Compound  Method  Remark  Result
amorphous La0.54Si0.35Sc0.11O0.98N0.46  ML-DFT (r2SCAN)  a learned potential made the glass  estimated bandgap with tail states 2.99 eV
amorphous Se48As28Ge17Te7  ML-r2SCAN+D3  a learned potential made the glass  estimated Eg (without band tails) 1.55 eV
amorphous SiO2-SrO-MgO-Sc2O3 (molar ratio 41.3:32.8:20.1:5.8)  ML-DFT (r2SCAN)  a learned potential made the glass  estimated bandgap with tail states 4.29 eV
amorphous Te55Se22Si19Sb4  ML-r2SCAN+D3  a learned potential made the glass  estimated Eg (without band tails) 1.27 eV